Surrogate-model predictions

estimated r2SCAN+rVV10 gives ZrAl₃(001) (I4/mmm) covered by TaN(101̄0) (P6̄m2) a work of separation of 3.02 J/m².
estimated r2SCAN+rVV10 predicts that MgO₂H₂(0001) (P3̄m1) covered by GaAs(111)B (F4̄3m) has a work of separation of 0.52 J/m².
estimated r2SCAN+rVV10 gives PbTiO₃(100) (P4mm) covered by AlAs(110) (F4̄3m) a work of separation of 1.08 J/m².
estimated r2SCAN+rVV10 predicts that BaS₃(100) (P4̄2₁m) covered by Pd₂B(110) (Pnnm) (remark: this method failed a lab check: work of separation) has a work of separation of 1.6 J/m².